# ML estimates for known or invented materials (not calculations)

ML-r²SCAN run on triclinic Cs4Li4Cu2Ga2Se5S3 (space group P1) finished: high-frequency dielectric constant ε_∞ (r2SCAN) = 4.64
ML-r²SCAN run on SeO3 (space group P-6c2) finished: high-frequency dielectric constant ε_∞ = 3.38
ML-r²SCAN run on orthorhombic AgZn2ScS4 (space group Pmn21) finished: high-frequency dielectric constant ε_∞ (r2SCAN) = 5.79
ML-r2SCANh run on orthorhombic IBr (space group Pnma) finished: high-frequency dielectric constant ε_∞ = 5.64